Estimates, from a fitted model

For each compound: ML-estimated high-frequency dielectric constant; ML-estimated band gap [eV]; ML-estimated bulk modulus B [GPa]
SrAg<sub>2</sub>O<sub>2</sub> is 5.1 2.78 77
Pr2Mg2Ti4O13 is 4.69 3.44 150
Er<sub>3</sub>TiBr<sub>9</sub>Cl<sub>4</sub> is 3.47 2.67 15.3
V<sub>1.98</sub>As<sub>0.02</sub>O<sub>5</sub> is 5.2 2.18 71
BaSc<sub>2</sub>S<sub>4</sub> is 6.1 2.37 71
Sr<sub>2</sub>AgBF<sub>8</sub> is 1.99 5.74 58
Zn<sub>3</sub>CS<sub>5</sub> is 4.80 3.54 38.3
CeIrF<sub>6</sub> is 2.60 2.81 27.8
MgAg2GeSe4 is 6.5 1.85 48.6
CdI is 5.9 2.48 20.0
In<sub>2</sub>FeTe<sub>4</sub> is 9.5 0.92 29.3
ScGaO<sub>3</sub> is 3.87 4.93 197
BaBi<sub>2</sub>Tm<sub>2</sub>O<sub>7</sub> is 5.01 2.76 87
DyIr2I9 is 5.7 1.57 16.4
Cr<sub>2</sub>Te<sub>0.06</sub>O<sub>2.94</sub> is 6.0 2.90 224
Cs2SrO8 is 2.56 2.69 23.7